Rough figures, taken from calculations and perturbed at random

hexagonal boron nitride [P63/mmc], migration of the silicon interstitial, neutral, unpaired electrons: 2; approximate r2SCAN; migration barrier (within the (0 0 1) plane) 0.61 eV